Surrogate-model predictions

At the surrogate HSE06 hybrid DFT level, Bi hopping between interstitial positions in AlN (5+ charge state) shows a migration barrier of 2.92 eV. At the ML-HSE06 hybrid DFT level, Al on Hf's site next to Ti on Zr's site in HfZrO4 [Pc] (an ordered alloy) shows an association energy (neutral pair from neutral constituents, energy released on pairing) of 0.18 eV. At the ML-HSE06 hybrid DFT level, a La–Fe defect pair (La_Si–Fe_i) in sinoite (Si2N2O) (remark: shallow levels aren't counted) shows a (+1/0) thermodynamic transition level below the conduction band edge of 4.9 eV. According to ML-estimated HSE06 hybrid DFT, a F–As defect pair (F_As–As_i) in GaAs (remark: shallow levels aren't counted) has a (0/−1) thermodynamic transition level above the valence band edge of 0.95 eV. At the ML-predicted HSE06 hybrid DFT level, a Ta–Co defect pair (Ta_Al–Co_i) in α-Al2O3 shows an association energy (E_F at the CBM, energy released on pairing) of 1.49 eV. According to ML-HSE06 hybrid DFT, a Cu–vacancy defect pair (CuGe–VGe) in zinc-blende SiGe (ordered alloy) has an association energy (E_F at the CBM, energy released on pairing) of 0.14 eV. According to surrogate r2SCAN meta-GGA, Ti hopping between interstitial positions in ZnSe (1+ charge state) has a migration barrier of 1.32 eV. According to estimated HSE06 hybrid DFT, a Sc–Cl defect pair (Sc_Zn–Cl_i) in ZnO has an association energy (neutral pair from neutral constituents, energy released on pairing) of -0.41 eV. At the ML-predicted HSE06 hybrid DFT level, a Cl–H defect pair (Cl_N–H_i) in h-BN [P63/mmc] shows an association energy (E_F at midgap, energy released on pairing) of 3.53 eV. At the ML-r2SCAN meta-GGA level, Cu hopping between interstitial positions in orthorhombic YF3 (1+ charge state) shows a migration barrier of 1.15 eV. According to ML-HSE06 hybrid DFT, a N–Sc defect pair (NO–ScGe) in rutile GeO2 [P42/mnm] has an association energy (E_F at the VBM, energy released on pairing) of 2.05 eV. According to estimated HSE06 hybrid DFT, an Al–Li defect pair (Al_Ti–Li_i) in rutile (TiO2) (remark: shallow levels aren't counted) has a (+1/0) thermodynamic transition level above the valence band edge of 0.35 eV. According to surrogate HSE06 hybrid DFT, a Bi–Li defect pair (Bi_Si–Li_i) in Si has an association energy (E_F at midgap, energy released on pairing) of -0.36 eV. According to surrogate HSE06 hybrid DFT, a Fe–Si defect pair (FeB–SiAs) in cubic BAs (remark: shallow levels aren't counted) has a (0/−2) thermodynamic transition level below the conduction band edge of 0.45 eV. According to surrogate r2SCAN meta-GGA, Mo hopping between interstitial positions in zinc-blende ZnS (1+ charge state) has a migration barrier of 1.01 eV. According to ML-estimated HSE06 hybrid DFT, a Fe–Zn defect pair (FeIn–ZnIn) in c-In2O3 (remark: shallow levels aren't counted) has a (+1/0) thermodynamic transition level above the valence band edge of 0.57 eV. According to ML-estimated HSE06 hybrid DFT, a Cu–N defect pair (CuSi–NO) in alpha-quartz SiO2 [P3221] (remark: shallow levels aren't counted) has a (0/−1) thermodynamic transition level above the valence band edge of 2.56 eV. At the surrogate HSE06 hybrid DFT level, an In–Sr defect pair (InSn–SrSn) in rutile SnO2 [P42/mnm] (remark: shallow levels aren't counted) shows a (+1/0) thermodynamic transition level above the valence band edge of 0.4 eV. According to ML-HSE06 hybrid DFT, an Al–Ga defect pair (AlCu–GaO) in Cu2O [Pn-3m] (remark: shallow levels aren't counted) has a (0/−1) thermodynamic transition level above the valence band edge of 1.91 eV. According to estimated HSE06 hybrid DFT, P on Ga's site next to Sr on Ga's site in CuAu-I ordered InGaAs2 [P-4m2] (an ordered alloy) has an association energy (neutral pair from neutral constituents, energy released on pairing) of 1.2 eV. At the ML-estimated HSE06 hybrid DFT level, V_Te-mediated F_Te diffusion in ZnTe (1+ charge state) shows a migration barrier of 2.04 eV. At the surrogate HSE06 hybrid DFT level, a La–S defect pair (LaGa–SO) in beta-Ga2O3 (remark: shallow levels aren't counted) shows a (+4/+2) thermodynamic transition level above the valence band edge of 1.28 eV. At the ML-predicted HSE06 hybrid DFT level, a Co–F defect pair (Co_Si–F_i) in 3C-SiC [F-43m] shows an association energy (Co_Si^{0} + F_i^{+1} -> (Co_Si-F_i)^{+1}, energy released on pairing) of 0.72 eV. At the ML-HSE06 hybrid DFT level, a C–Ni defect pair (CGa–NiGa) in GaN shows an association energy (C_Ga^{+1} + Ni_Ga^{0} -> (C_Ga-Ni_Ga)^{+1}, energy released on pairing) of 0.7 eV. According to estimated HSE06 hybrid DFT, a Ga–N defect pair (Ga_Mg–N_i) in MgO (remark: shallow levels aren't counted) has a (+1/0) thermodynamic transition level above the valence band edge of 2.49 eV. According to ML-HSE06 hybrid DFT, a Fe–Li defect pair (Fe_Hf–Li_i) in monoclinic HfO2 [P21/c] (remark: shallow levels aren't counted) has a (+2/+1) thermodynamic transition level above the valence band edge of 0.39 eV. At the ML-predicted HSE06 hybrid DFT level, a pair made of a Cu-for-Sn substitution and a Re-for-Sn substitution in α-tin monoxide [P4/nmm] shows an association energy (neutral pair from neutral constituents, energy released on pairing) of 0.91 eV. According to surrogate r2SCAN meta-GGA, Hf hopping between interstitial positions in diamond-cubic C (2+ charge state) has a migration barrier of 2.85 eV. At the surrogate HSE06 hybrid DFT level, a Li–Na defect pair (LiZn–NaGa) in InGaZnO4 [P2/m] (ordered alloy) (remark: shallow levels aren't counted) shows a (0/−1) thermodynamic transition level above the valence band edge of 0.9 eV. At the ML-estimated r2SCAN meta-GGA level, Y hopping between interstitial positions in bixbyite Sc2O3 (1+ charge state) shows a migration barrier of 1.95 eV. According to ML-estimated HSE06 hybrid DFT, a Ba–Si defect pair (BaY–SiY) in C-type Y2O3 has an association energy (neutral pair from neutral constituents, energy released on pairing) of 4.96 eV. According to ML-HSE06 hybrid DFT, a La–O defect pair (La_Zr–O_i) in m-ZrO2 has an association energy (La_Zr^{0} + O_i^{+2} -> (La_Zr-O_i)^{+2}, energy released on pairing) of 0.95 eV.